Estimates from a network trained on simulations (not first-principles results):

Formula  Theory  n-SBH [eV]
Pb(001) on SnO2(100) (rutile structure)  ML-r2SCAN+rVV10 with HSE06 band edges  -0.71
CoAl(110) on CaF2(110) (fluorite structure)  ML-r2SCAN+rVV10 with HSE06 band edges  3.82
Cu(111) coating on baddeleyite-type ZrO2(001)  ML-r2SCAN+rVV10 with HSE06 band edges  1.27
La(001) coating on α-cristobalite-type SiO2(111)  ML-r2SCAN+rVV10 with HSE06 band edges  3.00